Estimates from a network trained on simulations for real and hypothetical materials (not calculations):

Formula, Symmetry, System, Method, Remark, Result
Fd-3m Ge (111) covered by Pmn21 Cu2CdSiSe4 (010), -, -, ML-r2SCAN+rVV10 with HSE06 band edges, -, valence band step from Ge to Cu2CdSiSe4 -1.10 eV
BaSnO3/KTa0.5Nb0.5O3 on BaTiO3(001), -, -, an ML model of a dielectric-dependent hybrid with spin–orbit coupling, this method failed a lab check, valence band step from KTa0.5Nb0.5O3 to BaSnO3 -0.46 eV
La2ScCu2, P4/mbm, (310) face, an ML model of the study of adsorption in HSE06+D4 (starting from r2SCAN's structures), -, "O* adsorption energy ΔE_ads (hybrid DFT, HSE06+D4) -3.44 eV"
Ho3V2AsS3, C2/m, -, ML-PBEsol with spin–orbit coupling, -, electron-phonon resistivity at 300 K 93 μΩ-cm
"In0.1875Al0.8125P/In0.25Al0.25Ga0.5As heterojunction, strained to GaAs (001)", -, -, ML-HSE06 with spin–orbit coupling, this method failed a lab check, conduction band step from In0.1875Al0.8125P to In0.25Al0.25Ga0.5As 0.18 eV
Sr2CrTeO8, P63mc, -, ML-DFT-r2SCAN, -, high-frequency dielectric constant ε∞ (r2SCAN) 3.51
ZnMnTe2, R3m, -, ML-DFT-r2SCAN, -, "average LTC at 300 K excluding isotope scattering, from r2SCAN Boltzmann transport calculations 10.0 W/(m K)"
P63/m Ba4Ta2O9 (0001) covered by Fd-3m Mg2GeO4 (111), -, -, ML-r2SCAN+rVV10 with HSE06 band edges, -, valence band step from Ba4Ta2O9 to Mg2GeO4 0.16 eV
"Ge/In0.0625Al0.875Ga0.0625P heterojunction, strained to Ge (110)", -, -, ML-HSE06 with spin–orbit coupling, this method failed a lab check, conduction band step from Ge to In0.0625Al0.875Ga0.0625P -0.16 eV
Ni2Co, Cmcm, (001) face, ML-RPBE, -, adsorption energy of atomic oxygen at the GGA-RPBE level 0.20 eV
RaSi(PO4)2, C2/m, temperature: 300, ML-DFT-r2SCAN, -, "average LTC at 300 K excluding isotope scattering, from r2SCAN Boltzmann transport calculations 4.7 W/(m K)"
single-layer α-In2Se3 (octahedral In down)/RuO2 (110), -, -, ML-r2SCAN+rVV10 with HSE06 band edges, this method failed a lab check, ΦBn 0.10 eV
BaIrGa2, Cmcm, -, ML-DFT-r2SCAN, -, αV/3 at 300 K 12.7 ppm/°C
MgGa6Sc5Ta3O24, Cm, -, ML-r2SCANh, -, static dielectric constant 20.7
BeTe (001) contacted by TaPd3, -, -, ML-DFT-r2SCAN, -, specific interfacial energy 0.88 J/m2
amorphous 52.4TeO2·28.6PbO·10.7Bi2O3·8.3Al2O3, -, -, ML-r2SCAN+rVV10, a learned potential made the glass, Young's modulus (Y) 38.9 GPa
BeAg2SnTe3S, P21, (001) face, ML-r2SCAN+rVV10, -, γ_surf 0.40 J/m2
Ga (010)/YF3 (010), -, -, ML-r2SCAN+rVV10 with HSE06 band edges, -, ΦBn 4.06 eV
GaN (10-10) contacted by Au3Cu, -, -, ML-r2SCAN with HSE06 band edges, this method failed a lab check, ΦBn 1.38 eV
NaCaAlF6, P321, -, ML-DFT-HSE06, -, high-frequency dielectric constant 1.88
P3Te2, P-3m1, -, ML-r2SCAN+rVV10, -, bulk modulus B0 35.4 GPa
Sr0.5Ca0.5SnO3/LaAl0.5Sc0.5O3 on NdGaO3(001), -, -, an ML model of a dielectric-dependent hybrid with spin–orbit coupling, this method failed a lab check, valence band step from LaAl0.5Sc0.5O3 to Sr0.5Ca0.5SnO3 -0.73 eV
LaC, Cmcm, -, ML-DFT-r2SCAN, -, electron-phonon resistivity at 300 K 62 μΩ-cm
HfRuIr6, Fm-3m, -, ML-DFT-r2SCAN, -, predicted band gap 0.00 eV
TaReAuZn, F-43m, -, ML-DFT-r2SCAN, -, enthalpy of formation 0.05 eV/atom
"In0.25Ga0.75Sb/In0.5625Ga0.4375As heterojunction, strained to InAs0.5625Sb0.4375 (001)", -, -, ML-HSE06 with spin–orbit coupling, this method failed a lab check, conduction band step from In0.25Ga0.75Sb to In0.5625Ga0.4375As -0.69 eV
Mg2PaB3H16, Fm-3c, -, ML-DFT-r2SCAN, -, predicted band gap 0.00 eV
"amorphous SiO2/HfO2 with an oxide layer of Rb, at 10.9×10¹⁴ cations/cm²", -, -, ML-DFT-r2SCAN, a learned potential made the glass; this method failed a lab check; the HfO2 is largely crystalline, ΔVth -2.192 V
CsGdO2, P63/mmc, -, ML-r2SCANh, -, static dielectric constant 17.2
HfTi2C3, P-3m1, (10-12) face, ML-DFT-r2SCAN, -, r²SCAN adsorption energy of H -0.72 eV
YRh3Sn2, P6mm, -, ML-DFT-r2SCAN, -, predicted band gap 0.00 eV
Pb2CeS4, I-42d, (110) face, ML-DFT-r2SCAN, -, γ_surf 0.37 J/m2